| compound | symmetry | system | functional | remark | result |
|---|---|---|---|---|---|
| GaAlSb2 | P-4m2 | substitutional O impurity at the Sb site | ML-r2SCAN+rVV10 with HSE06 band edges | further charges may be stable | (0/−1) defect level above the top of the valence band 0.43 eV |
| Zr3Zn4B4 | Immm | neutral Zr monovacancy, Zr-rich | ML-r2SCAN | - | E_form 4.27 eV |
| Pd on Ge(111) | - | - | ML-r2SCAN | - | interface energy per unit area -2.82 J m-2 |
| CaMnBiMoClO6 | Cmcm | - | ML-r2SCAN+rVV10, averaged at 300 K | - | average effective mass of holes 10.0 m_e |
| Si2SeSO8 | P21/c | - | ML-r2SCAN | - | electronic dielectric constant 2.57 |
| orthorhombic Al4CO4(010) on cubic ScAl3(100) | - | - | ML-r2SCAN+rVV10 | this method failed a lab check | W_sep 1.45 J m-2 |
| CuAlGeS4 | I-4 | substitutional Ga impurity at the Ge site, in the growth that favours it most | ML-r2SCAN with HSE06 band edges | further charges may be stable | defect formation enthalpy with the Fermi energy at midgap 0.01 eV |
| two-layer phosphorus (group 64) | - | - | ML-r2SCAN+rVV10 | this method failed a lab check | work of separation W_sep 0.374 J m-2 |
| Lu10Bi2Pt2Sn7Ge3O42 | P-3m1 | - | ML-r2SCAN and HSE06 | - | ε(0) 23.9 |
| ScZr2Ir | Immm | - | ML-r2SCAN | - | plasma frequency 4.28 eV |
| Li2Te2O7 | P-1 | Li–Te antisite pair, charge: 0 | ML-r2SCAN | - | total energy change on exchanging the positions of two nearby atoms 4.00 eV |
| ArMo3At9 | P6_3/mcm | - | ML-r2SCAN+rVV10 | - | bulk elastic modulus 14.6 GPa |